Rough figures, taken from calculations and perturbed at random

1. monoclinic HfO2, extra N atom between lattice sites immediately neighbouring the N interstitial: approximate HSE06 E_C − ε(-1/-2) 2.31 eV